Surrogate-model predictions

orthorhombic SrSn (010)/trigonal SrSb2O6 (11-20) interface
functional: surrogate r2SCAN+rVV10
remark: this method failed a lab check: work of separation
work of separation W_sep: 1.67 J m-2

cubic TiC (100)/tetragonal Pa (110) interface
functional: surrogate r2SCAN+rVV10
work of separation W_sep: 3.35 J m-2

cubic TmAu (100)/orthorhombic P (010) interface
functional: surrogate r2SCAN+rVV10
remark: this method failed a lab check: work of separation
work of separation W_sep: 2.21 J m-2

TaN (11-20) [P-6m2]/cubic GaAs (110) interface
functional: surrogate r2SCAN+rVV10
remark: this method failed a lab check: work of separation
work of separation W_sep: 1.73 J m-2

hexagonal Be (0001)/tetragonal Ta2B (101) interface
functional: surrogate r2SCAN+rVV10
work of separation W_sep: 4.55 J m-2

Pm-3m Na3OCl(110) on I-42d CuInS2(110)
functional: surrogate r2SCAN+rVV10
work of separation W_sep: 0.7 J m-2

cubic V3Ge (100)/cubic TiRe (100) interface
functional: surrogate r2SCAN+rVV10
work of separation W_sep: 5.76 J m-2

I4/mcm TiSb2(101) on Fd-3m Si(100)
functional: surrogate r2SCAN+rVV10
remark: this method failed a lab check: work of separation
work of separation W_sep: 1.52 J m-2

trigonal IrGe4 (0001)/cubic Ta (100) interface
functional: surrogate r2SCAN+rVV10
work of separation W_sep: 4.25 J m-2

orthorhombic PtSi (011)/orthorhombic Ba2ZnBi2 (011) interface
functional: surrogate r2SCAN+rVV10
remark: this method failed a lab check: work of separation
work of separation W_sep: 1.35 J m-2

hexagonal BeO (10-10)/rhombohedral RbLuO2 (0001) interface
functional: surrogate r2SCAN+rVV10
work of separation W_sep: 0.35 J m-2

P4132 Ta3Al2C(110) on Pm-3m SrHg(110)
functional: surrogate r2SCAN+rVV10
work of separation W_sep: 2.12 J m-2

rhombohedral RbYS2 (0001)/rhombohedral SmSI (0001) interface
functional: surrogate r2SCAN+rVV10
work of separation W_sep: 0.26 J m-2

Pbcn V2C(110) on Pm-3m ScAl3(111)
functional: surrogate r2SCAN+rVV10
work of separation W_sep: 3.42 J m-2

Pt(001) on N-ended Ti3AlN(111) (antiperovskite structure)
functional: surrogate r2SCAN+rVV10
remark: this method has passed no lab check, and failed one on pairs that react
work of separation W_sep: 4.73 J m-2

P63/mmc Sr(0001) on P21/c MoO2(010)
functional: surrogate r2SCAN+rVV10
work of separation W_sep: 2.38 J m-2

Pm-3m VRh3(110) on P2/c YTaO4(001)
functional: surrogate r2SCAN+rVV10
remark: this method failed a lab check: work of separation
work of separation W_sep: 1.65 J m-2

hexagonal HfB2 (10-11)/cubic HoTe (100) interface
functional: surrogate r2SCAN+rVV10
work of separation W_sep: 1.73 J m-2

Pm-3m TiRe(111) on P-3m1 Co2AlSi2(0001)
functional: surrogate r2SCAN+rVV10
work of separation W_sep: 4.8 J m-2

tetragonal TaO2 (110)/tetragonal Nb5Se4 (110) interface
functional: surrogate r2SCAN+rVV10
work of separation W_sep: 0.86 J m-2

tetragonal TiAl3 (001)/cubic Cu (111) interface
functional: surrogate r2SCAN+rVV10
work of separation W_sep: 3.45 J m-2

cubic NdPt2 (110)/tetragonal Nb5Se4 (100) interface
functional: surrogate r2SCAN+rVV10
work of separation W_sep: 1.38 J m-2

hexagonal V2GaC (0001)/cubic Nb3Te (111) interface
functional: surrogate r2SCAN+rVV10
work of separation W_sep: 4.14 J m-2

orthorhombic W2C (111)/tetragonal In (001) interface
functional: surrogate r2SCAN+rVV10
work of separation W_sep: 2.76 J m-2

Ni2Si (210) with a Ga (010) overlayer
functional: surrogate r2SCAN+rVV10
remark: this method has passed no lab check, and failed one on pairs that react
work of separation W_sep: 2.66 J m-2

cubic CaO (100)/trigonal Rb2PtC2 (10-10) interface
functional: surrogate r2SCAN+rVV10
work of separation W_sep: 0.21 J m-2

cubic LaMg3 (110)/rhombohedral InF3 (10-14) interface
functional: surrogate r2SCAN+rVV10
remark: this method failed a lab check: work of separation
work of separation W_sep: 4.51 J m-2

monoclinic Cu2GeS3 (010)/cubic BaF2 (110) interface
functional: surrogate r2SCAN+rVV10
work of separation W_sep: 0.32 J m-2

hexagonal TaS2 (0001)/cubic Ge (110) interface
functional: surrogate r2SCAN+rVV10
remark: this method failed a lab check: work of separation
work of separation W_sep: 0.76 J m-2

I4/mcm Zr2Ni(101) on P63/mmc Mg(10-10)
functional: surrogate r2SCAN+rVV10
work of separation W_sep: 2.2 J m-2

cubic Pb (110)/InSe (0001) [P6_3/mmc] interface
functional: surrogate r2SCAN+rVV10
remark: this method failed a lab check: work of separation
work of separation W_sep: 0.35 J m-2

cubic HfN (100)/cubic CoSi2 (110) interface
functional: surrogate r2SCAN+rVV10
work of separation W_sep: 2.76 J m-2